Surrogate-model predictions

Crystal & Space group & Case & Functional & Result \\
\hline
HfO2 & Pca21 & vacancy-iodine pair (VHf–IO) & ML-predicted HSE06 & E_b (I_{O}^-1 + Va_{Hf}^-4 → (I_{O}–Va_{Hf})^-5, energy cost of separating the pair) 1.66 eV \\
wurtzite GaN & P63mc & F on N's site next to Zr on Ga's site & ML-estimated HSE06 & E_b (E_F at the VBM, energy cost of separating the pair) -1.03 eV \\
theta-Al2O3 & C2/m & tin-bromine pair (SnAl–BrO) & estimated HSE06 & E_b (Br_{O}^+1 + Sn_{Al}^-1 → (Br_{O}–Sn_{Al})^0, energy cost of separating the pair) 1.25 eV \\
α-quartz SiO2 & - & sodium-sodium pair (Na_{i}–Na_{i}) & ML-HSE06 & E_b (neutral defects, energy cost of separating the pair) 3.46 eV \\
4H-SiC & - & iron-phosphorus pair (Fe_{i}–P_{C}) & surrogate HSE06 & E_b (P_{C}^+1 + Fe_{i}^+1 → (P_{C}–Fe_{i})^+2, energy cost of separating the pair) -0.51 eV \\